Crystal & Space group & Theory & Result \\
\hline
C30H38O6 & P-1 & ML-r2SCAN meta-GGA & electronic permittivity 2.74 \\
Pb5Cd3S8 & R-3m & ML-r²SCAN and r²SCAN+rVV10 & electronic permittivity 11.1 \\
Sb2As2OSe2S3 & P-1 & ML-r2SCAN meta-GGA & electronic permittivity by r2SCAN 8.3 \\
ZnAg4Te2O5 & P6_3/m & ML-r2SCAN meta-GGA & electronic permittivity by r2SCAN 6.42 \\
RbNbO3 & C2/m & ML-HSE06 hybrid DFT & electronic permittivity 3.44 \\
CsK2BaF5 & R3m & ML-r2SCAN meta-GGA & electronic permittivity 2.08 \\
Gd(NO3)(OH)2 & P2_13 & ML-r2SCAN meta-GGA & electronic permittivity by r2SCAN 2.85 \\
KRb6LiAg4H12 & P-3m1 & ML-HSE06 hybrid DFT & electronic permittivity 3.12 \\
Cd4RhTaO8 & Cmmm & ML-HSE06 hybrid DFT & electronic permittivity 4.83 \\
La3Y2InS8 & C2 & ML-r2SCAN meta-GGA & electronic permittivity by r2SCAN 7.01 \\
Ba2Bi2O5 & P-3 & ML-r2SCAN meta-GGA & electronic permittivity 4.19 \\
germanium nitride (Ge3N4) & Fd-3m & ML-HSE06 hybrid DFT & electronic permittivity 5.96 \\